Machine-learning estimates, not calculations

Calculations on Fm-3m ZrN(100) on P21/c La2SiO5(100) with ML-r2SCAN+rVV10 (remark: this method failed a lab check: work of separation) yield a work of separation of 1.59 J/m². Calculations on Cu(001) bonded to SrHfO3(001) with ML-r2SCAN+rVV10 (remark: this method failed a lab check: a work of adhesion's change between two substrates) yield a work of separation of 1.25 J/m². With ML-r2SCAN+rVV10, we obtain for the CuSe2(101)/cubic CdSe(110) interface (remark: this method failed a lab check: work of separation) a work of separation of 0.37 J/m². Calculations on the Bi2Te3(0001)/HgF2(111) interface with ML-r2SCAN+rVV10 yield a work of separation of 0.44 J/m².